Predictions of a model fitted to DFT for possibly hypothetical materials (not first-principles results):

Formula & Theory & Mass density ρ$_m$ [g/cm3] \\
\hline
a-SiAlO$_x$N$_y$ (Si:Al = 59:41, O:N = 76:24) & an ML model of a learned potential & 2.7 \\
a-Ga$_{0.16}$Te$_{0.84}$ & an ML model of a learned potential & 5.6 \\
a-Al$_{0.43}$La$_{0.31}$Si$_{0.21}$Ti$_{0.05}$O$_{1.63}$ & an ML model of a learned potential & 4.0 \\
a-Ga$_{0.05}$Sb$_{0.24}$Te$_{0.71}$ & an ML model of a learned potential & 6.0 \\
amorphous Sb67Ta25Ca8 oxynitride with 18% N & an ML model of a learned potential & 5.7 \\
a-Si$_{0.94}$Al$_{0.06}$O$_{1.97}$ & an ML model of a learned potential & 2.2 \\
a-Y$_{0.58}$Si$_{0.24}$Al$_{0.18}$O$_{1.62}$ & an ML model of a learned potential & 4.2 \\
amorphous Sb26Ga5S69 & an ML model of a learned potential & 3.6 \\
a-Al$_{0.38}$Si$_{0.33}$Sc$_{0.29}$O$_{1.665}$ & an ML model of a learned potential & 2.9 \\
a-Ge$_{0.28}$Sb$_{0.16}$Te$_{0.13}$Se$_{0.43}$ & an ML model of a learned potential & 4.9 \\
a-Si$_{0.34}$Ta$_{0.33}$Y$_{0.33}$O$_2$ & an ML model of a learned potential & 5.2 \\
a-Si$_{0.49}$Y$_{0.45}$Ta$_{0.06}$O$_{1.805}$ & an ML model of a learned potential & 4.0 \\
amorphous Se63La29Y8 oxynitride with 13% N & an ML model of a learned potential & 4.6 \\
a-Al$_{0.7}$Si$_{0.21}$Ta$_{0.09}$O$_{1.695}$ & an ML model of a learned potential & 3.3 \\
a-Si$_{0.69}$Ti$_{0.31}$O$_2$ & an ML model of a learned potential & 2.5 \\
amorphous Si69Sr31 oxide & an ML model of a learned potential & 3.0 \\